Output of a DFT surrogate (not simulated directly):

1. Ag3CdCl8 (C2/m, monoclinic): ML-r2SCAN+rVV10 formation energy per atom -0.78 eV per atom
2. CaMgTeO (P63mc): ML-r2SCAN elastic shear modulus 27.3 GPa